Estimated by a model fitted to DFT

2H-tungsten diselenide, Mg_{W}-Mo_{W} associate / estimated HSE06 / binding energy Eb for neutral defects (positive if bound) 0.07 eV
wurtzite gallium(III) nitride in P63mc, Ga_{i}-Ga_{i} associate / ML-predicted HSE06 / binding energy Eb for (Ga_{i}-Ga_{i})^{••} from Ga_{i}^{•} + Ga_{i}^{•} (positive if bound) 0.58 eV